Properties predicted by machine learning for materials that may not exist (not simulated directly):

When RbAmTe2 in P63/mmc, #194 is calculated with ML-r²SCAN+rVV10, the Drude plasma energy ħΩ_p is 1.43 eV.

When MgCuBiAs in P4/nmm, #129 is calculated with ML-r²SCAN+rVV10, the Drude plasma energy ħΩ_p is 5.74 eV.

When La3Mg6Ti5CoAu15 in P4/mmm, #123 is calculated with ML-DFT (r2SCAN), the Drude plasma energy ħΩ_p is 3.48 eV.

We ran ML-DFT (r2SCAN) on CaNi3O4 in Pm-3n, #223 and found that its Drude plasma energy ħΩ_p is 1.10 eV.

We ran ML-r²SCAN+rVV10 on Li6Ca6In16Ag in P-4m2, #115 and found that its Drude plasma energy ħΩ_p is 3.66 eV.

We ran ML-DFT (r2SCAN) on YPt2Mo2 in C2/c and found that its Drude plasma energy ħΩ_p is 3.00 eV.

When Ti4BN3 in Pm-3m, #221 is calculated with ML-DFT (r2SCAN), the Drude plasma energy ħΩ_p is 5.08 eV.

When Ba2Mn12P7 in I-4, #82 is calculated with ML-DFT (r2SCAN), the Drude plasma energy ħΩ_p is 1.09 eV.

When Ca6Sb5 in Immm, #71 is calculated with ML-DFT (r2SCAN), the Drude plasma energy ħΩ_p is 1.94 eV.

When HfOSr in P-6m2, #187 is calculated with ML-DFT (r2SCAN), the Drude plasma energy ħΩ_p is 2.01 eV.

We ran ML-DFT (r2SCAN) on YIr3Zn8 in P3m1, #156 and found that its Drude plasma energy ħΩ_p is 3.05 eV.

When YAg4Si2 in Cmmm, #65 is calculated with ML-DFT (r2SCAN), the Drude plasma energy ħΩ_p is 5.58 eV.

When Zn3InGa2 in C2/m, #12 is calculated with ML-DFT (r2SCAN), the Drude plasma energy ħΩ_p is 6.87 eV.

When Ba6Zn5In in Cmmm, #65 is calculated with ML-DFT (r2SCAN), the Drude plasma energy ħΩ_p is 3.48 eV.

We ran ML-DFT (r2SCAN) on Ir6MgZn in I4/mmm and found that its Drude plasma energy ħΩ_p is 4.34 eV.

When Ti2Zn26Co3O2 in Cm, #8 is calculated with ML-DFT (r2SCAN), the Drude plasma energy ħΩ_p is 2.50 eV.

When La2Nb2Al2Ga5Au2 in P21/m, #11 is calculated with ML-DFT (r2SCAN), the Drude plasma energy ħΩ_p is 2.43 eV.

We ran ML-DFT (r2SCAN) on Mg5Pt2Ga5 in C2/m, #12 and found that its Drude plasma energy ħΩ_p is 5.40 eV.

We ran ML-DFT (r2SCAN) on Y2TiAs3 in P-3m1, #164 and found that its Drude plasma energy ħΩ_p is 2.66 eV.

When LiEu2Sc3Ni9Ge9 in P-6m2, #187 is calculated with ML-DFT (r2SCAN), the Drude plasma energy ħΩ_p is 2.59 eV.

When HfMn3Te3Se in Amm2, #38 is calculated with ML-DFT (r2SCAN), the Drude plasma energy ħΩ_p is 0.89 eV.

When Sc8MnGa2 in Immm is calculated with ML-DFT (r2SCAN), the Drude plasma energy ħΩ_p is 1.68 eV.

We ran ML-r²SCAN, from the Fermi surface on ZrPt7 in Fm-3m, #225 and found that its average plasma frequency ω_p is 5.13 eV.

We ran ML-DFT (r2SCAN) on Mg2Zr2TaNbPd in Cm and found that its Drude plasma energy ħΩ_p is 3.19 eV.